Machine-learning estimates for materials that may not exist:

Q: What does ML-r2SCAN and HSE06 give for tetragonal PtRuO$_4$ (I4$_1$md)?
A: The largest longitudinal e is 0.3 C/m².